Throughout this document, values are a machine-learned model's estimates of what the named functional would produce, not calculations or measurements. Some random noise has been added.

In the estimated hybrid DFT (HSE06) description of the Li_Si–In_Ge pair in zinc-blende SiGe (F-43m, alloy with ordered site occupancy), the association energy (neutral defects, positive = bound) is 1.3 eV.
We consider the (Be_Ge–Niᵢ) defect complex in zinc blende Si₀.₅Ge₀.₅ (an ordered alloy), for which the estimated hybrid DFT (HSE06) binding energy Eb for neutral pair from neutral constituents (energy released on pairing) is 2.2 eV.
The estimated DFT (r2SCAN) prediction for the work of separation after relaxation of the interface between Pt (111) and tetragonal zirconia-type HfO$_{2}$ (101) containing B impurities at 2.2e14 cm⁻² (remark: not checked against measurements) is 1.39 J m⁻².
The estimated r2SCAN+rVV10 value of the separation energy per unit area (after relaxation, impurity kept on the side that minimizes the energy) for the Ag (111)/LaAlO$_{3}$ (10$\bar{1}$4) boundary decorated with 12.3 atoms/nm² of O (remark: this method failed a lab check: a work of adhesion's change between two substrates) is about 1.3 J m⁻².
We consider the (Cl(S)–V(Zn)) defect complex in zinc-blende ZnS (No. 216), for which the estimated hybrid DFT (HSE06) binding energy (positive if they attract) (between neutral defects) is about 4.2 eV.
The predicted binding energy of the complex (positive = bound) for neutral defects for the chromium-palladium pair (Cr_{i}–Pd_{i}) in zinc-blende SiGe (long-range-ordered alloy), using estimated hybrid DFT (HSE06), is 1.37 eV.
For reference, the estimated hybrid DFT (HSE06) complex binding energy (energy cost of separating the pair) for neutral pair from neutral constituents for C on Al's site next to Ga on Al's site in α-Al2O3 (R-3c) is 1.25 eV.
Within the estimated r2SCAN+rVV10 approximation, the film-substrate work of separation (including relaxation, with the impurity remaining on the surface where it is more stable) for the Os (0001)/VB (111) interface with 1/3 ML of H (remark: this method has passed no lab check, and failed one on pairs that react) takes the value 4.6 J m⁻².
Density functional theory with estimated DFT (r2SCAN) puts the bulk-to-interface segregation energy for Al occupying one Si site sitting between the SnO$_{2}$ film and the Si (001) surface (remark: an idealized interface; a learned potential made the glass) at -1.5 eV.
Turning to the nearest-neighbour pair of substitutional Zn on the W site and an adsorbed Mn atom in WSe$_{2}$ monolayer, the estimated hybrid DFT (HSE06) neutral-pair binding energy amounts to about 3.85 eV.
The estimated hybrid DFT (HSE06) prediction for the Eb (positive means attraction) for neutral pair from neutral constituents of a complex of interstitial lithium and interstitial cobalt in zinc-blende Si₀.₅Ge₀.₅ (F4̄3m, alloy with ordered site occupancy) is 1.03 eV.
The estimated DFT (r2SCAN) value of the relaxed film-substrate work of separation for a layer of Au (111) on a substrate of WB (112) with H at a dose of 1.1e15 cm^-2 sandwiched between them (remark: not checked against measurements) is 0.93 J m⁻².
Property: binding energy (positive if they attract) (between neutral defects); system: Ru on Sn's site next to interstitial Cr in alpha-SnO (P4/nmm); estimated hybrid DFT (HSE06) value: 2.03 eV.
For ScB$_{2}$ (10$\bar{1}$1) covered first with 2.9 O atoms per square nanometre and then with Au (001) (remark: this method has passed no lab check, and failed one on pairs that react), estimated r2SCAN+rVV10 gives the relaxed separation work as 1.4 J m⁻².
The short answer is that the estimated DFT (r2SCAN) relaxed work of separation for the TiN (001)/YF$_{3}$ (010) interface with H at an areal density of 13.6 nm^-2 (remark: not checked against measurements) is 0.16 J m⁻².
Q: What is the estimated hybrid DFT (HSE06) E_bind (neutral defects, positive = bound) for a vacancy of B next to Ge on B's site in cubic BAs (F-43m)? A: 1.1 eV.
For the Nb (110)/Ta-terminated tungsten carbide-type TaN (0001) stack with 12.4 Mn atoms per square nanometre between the layers (remark: this method has passed no lab check, and failed one on pairs that react), we find the estimated r2SCAN+rVV10 work of adhesion (energy per area to part the interface into relaxed surfaces, leaving the impurity where the energy is lower) to be 4.7 J m⁻².
